Predictions of a model fitted to DFT for materials that may not exist.

Crystal	Space group	System	Method	Remark	Result
half-Heusler SnPtHf	-	-	ML-r2SCAN+rVV10	-	hole effective mass mp* 0.7 m_0
SiGeRu2W2O14	C2/c, No. 15	-	ML-r2SCAN+rVV10	-	ΔEf -2.0 eV/atom
Cd(0001)/α-silicon nitride-structured Si3N4(10−10)	-	-	ML-r2SCAN+rVV10 with HSE06 band edges	-	φBn 3.9 eV
NaLi3Ti2O6 (sodium lithium titanium oxide)	P4_12_12, No. 92	-	ML-DFT (PBEsol)	-	G 60 GPa
SnWO5 (tin tungsten oxide)	I222, No. 23	-	ML-HSE06+D3	-	predicted E_gap 4.1 eV
monolayer BiOBr on Rh(100)	-	-	ML-r2SCAN+rVV10	-	unrelaxed separation energy per unit area 0.8 J/m^2
non-crystalline Zr0.74Mg0.16Ge0.1O1.84	-	-	ML-r2SCAN+rVV10	a learned potential made the glass	Young's modulus E 132 GPa
orthorhombic InPO4(011) on top of cubic SrTiO3(100)	-	-	ML-r2SCAN+rVV10 with HSE06 band edges	-	VBO (InPO4 − SrTiO3) -1.1 eV
SrGa2O7B2	Cm, No. 8	phosphorus at an interstitial site	an ML model of the study of a defect (r2SCAN, against HSE06's band edges)	further charges may be stable	defect formation energy at mid-gap under the most favorable growth conditions 3.6 eV
orthorhombic CaSnO3(001) on top of orthorhombic YAlO3(110)	-	-	ML-r2SCAN+rVV10 with HSE06 band edges	-	VBO (CaSnO3 − YAlO3) 0.0 eV
VRhSb (vanadium rhodium antimonide)	F-43m, No. 216	-	ML-r2SCAN meta-GGA	-	ε(0) 36
In3GaP4 (indium gallium phosphide)	P-43m, No. 215	tin substituting for indium	ML-HSE06 hybrid DFT	further charges may be stable	acceptor ionization energy (0/1−) 1.8 eV
Sr2CdGe3(PO4)6	Cm	-	ML-r2SCAN meta-GGA	-	predicted E_gap 4.6 eV
pyrochlore Pt2Bi2O7	-	-	ML-r2SCAN+U	without LO-TO splitting	highest-frequency Γ mode without LO–TO splitting 661 cm⁻¹
V12MoSn3	Pmmm	-	ML-HSE06 hybrid DFT	-	predicted E_gap 0.0 eV
Cmc21 Si2N2O(010) on Fm-3m SrF2(111)	-	-	ML-r2SCAN+rVV10 with HSE06 band edges	-	VBO (Si2N2O − SrF2) 3.6 eV